Surrogate-model predictions:

Calculations on a-(SiO₂)₀.₈₀₄(Nb₂O₅)₀.₁₁₇(ZrO₂)₀.₀₇₈ with ML-r2SCAN (remark: a learned potential made the glass) yield a static dielectric constant ε0 of 6.08. With ML-r2SCAN, we obtain for a-(Ga₂O₃)₀.₂₄₂(MgO)₀.₃₃₅(ZnO)₀.₂₇₃(SnO₂)₀.₁₄₉ (remark: a learned potential made the glass) a static dielectric constant ε0 of 11.9. Calculations on a-(In₂O₃)₀.₆₉₅(ZnO)₀.₁₅₃(SnO₂)₀.₁₅₃ with ML-r2SCAN (remark: a learned potential made the glass) yield a static dielectric constant ε0 of 15.9. Calculations on a-Si₂₈As₁₇Te₁₀Se₄₅ with ML-r2SCAN (remark: a learned potential made the glass) yield a static dielectric constant ε0 of 7.7. Calculations on amorphous Sn49Si30Ga21 oxide with ML-r2SCAN (remark: a learned potential made the glass) yield a static dielectric constant ε0 of 10.2. With ML-r2SCAN, we obtain for a-(Al₂O₃)₀.₃₆₄(SiO₂)₀.₄₅(La₂O₃)₀.₁₈₆ (remark: a learned potential made the glass) a static dielectric constant ε0 of 10.7. Calculations on a-(MgO)₀.₅₁(ZrO₂)₀.₃₈(HfO₂)₀.₁₁ with ML-r2SCAN (remark: a learned potential made the glass) yield a static dielectric constant ε0 of 17.5. With ML-r2SCAN, we obtain for amorphous Sn86Ga14 oxide (remark: a learned potential made the glass) a static dielectric constant ε0 of 14.4. With ML-r2SCAN, we obtain for amorphous Ti17Se34Te49 (remark: a learned potential made the glass) a static dielectric constant ε0 of 25.8. With ML-r2SCAN, we obtain for a-(SiO₂)₀.₇₃₉(P₂O₅)₀.₁₃₆(SrO)₀.₁₂₅ (remark: a learned potential made the glass) a static dielectric constant ε0 of 4.94. Calculations on a-(TiO₂)₀.₅₂₃(HfO₂)₀.₃₄₁(Nb₂O₅)₀.₁₃₆ with ML-r2SCAN (remark: a learned potential made the glass) yield a static dielectric constant ε0 of 24.4. Calculations on a-Si₁₆Te₈Se₇₆ with ML-r2SCAN (remark: a learned potential made the glass) yield a static dielectric constant ε0 of 8.3. With ML-r2SCAN, we obtain for amorphous Hf68Cu32 oxide (remark: a learned potential made the glass) a static dielectric constant ε0 of 18.7. With ML-r2SCAN, we obtain for a-(Al₂O₃)₀.₄₂₉(HfO₂)₀.₂₄₃(ZrO₂)₀.₂₂₉(SiO₂)₀.₁ (remark: a learned potential made the glass) a static dielectric constant ε0 of 12.2. With ML-r2SCAN, we obtain for a-As₁₃Sb₂₆S₆₁ (remark: a learned potential made the glass) a static dielectric constant ε0 of 15.8. Calculations on a-(SnO₂)₀.₅₉₉(Ga₂O₃)₀.₁₉₈(ZnO)₀.₂₀₄ with ML-r2SCAN (remark: a learned potential made the glass) yield a static dielectric constant ε0 of 13.7. Calculations on a-Y₁₀Sb₁₀Se₈₀ (at.%) with ML-r2SCAN (remark: a learned potential made the glass) yield a static dielectric constant ε0 of 14.7. With ML-r2SCAN, we obtain for a-Al₀.₆₇Zr₀.₃₃O₁.₀₁₃N₀.₄₃₄ (remark: a learned potential made the glass) a static dielectric constant ε0 of 14.9. With ML-r2SCAN, we obtain for a-(TiO₂)₀.₅₇(ZrO₂)₀.₄₃ (remark: a learned potential made the glass) a static dielectric constant ε0 of 27.5. Calculations on a-(WO₃)₀.₆₈(SnO₂)₀.₁₇(ZnO)₀.₁₅ with ML-r2SCAN (remark: a learned potential made the glass) yield a static dielectric constant ε0 of 10.8. With ML-r2SCAN, we obtain for a-(Al₂O₃)₀.₅₁₅(SiO₂)₀.₄₀₉(TiO₂)₀.₀₇₆ (remark: a learned potential made the glass) a static dielectric constant ε0 of 7.48. Calculations on amorphous Si51Zr49 oxynitride with 50% N with ML-r2SCAN (remark: a learned potential made the glass) yield a static dielectric constant ε0 of 16.2. Calculations on amorphous Si90W10 oxynitride with 41% N with ML-r2SCAN (remark: a learned potential made the glass) yield a static dielectric constant ε0 of 6.53. With ML-r2SCAN, we obtain for a-(Al₂O₃)₀.₃₉₉(ZnO)₀.₆₀₁ (remark: a learned potential made the glass) a static dielectric constant ε0 of 9.8. Calculations on a-Si₀.₅₅Y₀.₂₉B₀.₁₆O₁.₄₂₇N₀.₂₃₂ with ML-r2SCAN (remark: a learned potential made the glass) yield a static dielectric constant ε0 of 8.5. Calculations on amorphous lanthanum zirconium magnesium oxynitride (Zr/(La+Zr+Mg) = 0.29, Mg/(La+Zr+Mg) = 0.22, N/(N+O) = 0.22) with ML-r2SCAN (remark: a learned potential made the glass) yield a static dielectric constant ε0 of 24.3. With ML-r2SCAN, we obtain for amorphous Sb25Sn75 (remark: a learned potential made the glass) a static dielectric constant ε0 of 28.2. With ML-r2SCAN, we obtain for amorphous Ge49Al27Ba24 oxide (remark: a learned potential made the glass) a static dielectric constant ε0 of 9.3. Calculations on a-(ZnO)₀.₃₆₈(HfO₂)₀.₃₄₅(In₂O₃)₀.₁₄₉(SnO₂)₀.₁₃₈ with ML-r2SCAN (remark: a learned potential made the glass) yield a static dielectric constant ε0 of 16.5. Calculations on amorphous Al56Cu28La16 oxide with ML-r2SCAN (remark: a learned potential made the glass) yield a static dielectric constant ε0 of 12.6. With ML-r2SCAN, we obtain for amorphous In61Ni31Zn8 oxide (remark: a learned potential made the glass) a static dielectric constant ε0 of 15.3. Calculations on a-(Ga₂O₃)₀.₆₂₄(SiO₂)₀.₂₉₁(Nb₂O₅)₀.₀₈₅ with ML-r2SCAN (remark: a learned potential made the glass) yield a static dielectric constant ε0 of 10.2.